ML estimates for materials that may not exist

- Au$_3$ScO$_6$ [P$\bar{1}$, triclinic], Ge$_{Sc}$ defect: ML-r2SCAN with HSE06 band edges (remark: further charges may be stable) (-/0) defect level above the top of the valence band 2.10 eV
- BaZn2As2 [Pnma], Ni on Zn's site: ML-hybrid DFT (HSE06) (remark: further charges may be stable) (-/0) defect level above the top of the valence band 0.30 eV
- Ba$_5$Sb$_4$ [Cmce, orthorhombic], Sn$_{Sb}$ defect: ML-hybrid DFT (HSE06) (remark: further charges may be stable) (-/0) defect level above the top of the valence band 0.13 eV
- titanium(IV) fluoride [Fdd2, orthorhombic], F$_{i}$ defect: ML-DD-RSH-CAM (remark: further charges may be stable) (-/0) defect level above the top of the valence band 5.30 eV
- BaNiF4 [Cmc21], interstitial F: ML-r2SCAN with HSE06 band edges (remark: further charges may be stable) (-/0) defect level above the top of the valence band 1.74 eV
- C11H8N2S [P21], interstitial N: ML-hybrid DFT (HSE06) (remark: further charges may be stable) (-/0) defect level above the top of the valence band 2.31 eV
- Ag$_2$SnSe$_2$S [Cmc2$_1$, orthorhombic], vanadium substitutional on Sn: ML-r2SCAN+rVV10 with HSE06 band edges (remark: further charges may be stable) (-/0) defect level above the top of the valence band 0.71 eV
- K$_2$MgBeP$_2$ [Ibam, orthorhombic], V$_{P}$ defect: ML-hybrid DFT (HSE06) (remark: further charges may be stable) (-/0) defect level above the top of the valence band 2.29 eV
- Y$_3$InS$_6$ [Cmc2$_1$, orthorhombic], In$_{Y}$ defect: ML-r2SCAN with HSE06 band edges (remark: further charges may be stable) (-/0) defect level above the top of the valence band 2.43 eV
- Ca$_3$MgMn$_{12}$Ge$_4$Se$_8$ [Cm, monoclinic], Se$_{Mg}$ defect: ML-hybrid DFT (HSE06) (remark: further charges may be stable) (-/0) defect level above the top of the valence band 0.73 eV
- C7H17NO7S [P-1], O vacancy: ML-hybrid DFT (HSE06) (remark: further charges may be stable) (-/0) defect level above the top of the valence band 6.06 eV
- Ag$_2$SnHg$_7$Se$_3$O$_4$ [Cm, monoclinic], V$_{Hg}$ defect: ML-r2SCAN+rVV10 with HSE06 band edges (remark: further charges may be stable) (-/0) defect level above the top of the valence band 0.28 eV
- sodium tetratitanate [P$\bar{1}$, triclinic], O$_{i}$ defect: ML-DD-RSH-CAM (remark: further charges may be stable) (-/0) defect level above the top of the valence band 3.72 eV
- SrTiTeO$_6$ [P312, trigonal], N$_{O}$ defect: ML-hybrid DFT (HSE06) (remark: further charges may be stable) (-/0) defect level above the top of the valence band 2.55 eV
- SrMgGe$_2$Se$_2$O$_2$ [R3m, rhombohedral], V$_{Mg}$ defect: ML-hybrid DFT (HSE06) (remark: further charges may be stable) (-/0) defect level above the top of the valence band 0.08 eV
- Ba$_3$W$_2$O$_9$ [R$\bar{3}$c, rhombohedral], Na$_{Ba}$ defect: ML-r2SCAN with HSE06 band edges (remark: further charges may be stable) (-/0) defect level above the top of the valence band 1.13 eV
- BaYCuTe$_3$ [Cmcm, orthorhombic], V$_{Ba}$ defect: ML-r2SCAN+rVV10 with HSE06 band edges (remark: further charges may be stable) (-/0) defect level above the top of the valence band 0.00 eV
- Ga$_3$O$_3$N [R$\bar{3}$m, rhombohedral], V$_{O}$ defect: ML-r2SCAN with HSE06 band edges (remark: further charges may be stable) (-/0) defect level above the top of the valence band 3.72 eV
- Ca$_3$AsCl$_3$ [Pm$\bar{3}$m, cubic], Li$_{Ca}$ defect: ML-r2SCAN+rVV10 with HSE06 band edges (remark: further charges may be stable) (-/0) defect level above the top of the valence band 0.54 eV
- LiGaMo$_3$O$_8$ [P3m1, trigonal], V$_{Li}$ defect: ML-hybrid DFT (HSE06) (remark: further charges may be stable) (-/0) defect level above the top of the valence band 0.74 eV
- Pb2(LuO3)Br [P321], Br vacancy: ML-DD-RSH-CAM (remark: further charges may be stable) (-/0) defect level above the top of the valence band 4.14 eV
- zinc(II) sulfide [F$\bar{4}$3m, cubic], Zn$_{S}$ defect: ML-hybrid DFT (HSE06) (remark: further charges may be stable) (-/0) defect level above the top of the valence band 2.91 eV
- Pd3P2S8 [P-3m1], N on S's site: ML-r2SCAN+rVV10 with HSE06 band edges (remark: further charges may be stable) (-/0) defect level above the top of the valence band 1.18 eV
- BaCN2 [R-3m], Rh on Ba's site: ML-hybrid DFT (HSE06) (remark: further charges may be stable) (-/0) defect level above the top of the valence band 2.24 eV
- Ca$_6$Bi$_2$AsP [P2$_1$/c, monoclinic], Li$_{Ca}$ defect: ML-r2SCAN+rVV10 with HSE06 band edges (remark: further charges may be stable) (-/0) defect level above the top of the valence band 0.18 eV
- CaF2 [Fm-3m], O on F's site: ML-r2SCAN with HSE06 band edges (remark: further charges may be stable) (-/0) defect level above the top of the valence band 4.26 eV
- Ba$_2$YBiO$_6$ [R$\bar{3}$, rhombohedral], V$_{O}$ defect: ML-r2SCAN+rVV10 with HSE06 band edges (remark: further charges may be stable) (-/0) defect level above the top of the valence band 3.16 eV
- gallium(II) telluride [P6$_3$/mmc, hexagonal], V$_{Ga}$ defect: ML-r2SCAN+rVV10 with HSE06 band edges (remark: further charges may be stable) (-/0) defect level above the top of the valence band 0.00 eV
- In$_3$AlAs$_4$ [P$\bar{4}$3m, cubic], C$_{As}$ defect: ML-r2SCAN with HSE06 band edges (remark: further charges may be stable) (-/0) defect level above the top of the valence band 0.04 eV
- barylite-1O (BaBe$_2$Si$_2$O$_7$), Pt$_{Be}$ defect: ML-r2SCAN with HSE06 band edges (remark: further charges may be stable) (-/0) defect level above the top of the valence band 4.90 eV
- ZnSiAs2 [I-42d], Li on Zn's site: ML-hybrid DFT (HSE06) (remark: further charges may be stable) (-/0) defect level above the top of the valence band 0.03 eV
- cuspidine (Ca$_4$Si$_2$O$_7$F$_2$), N$_{O}$ defect: ML-hybrid DFT (HSE06) (remark: further charges may be stable) (-/0) defect level above the top of the valence band 2.50 eV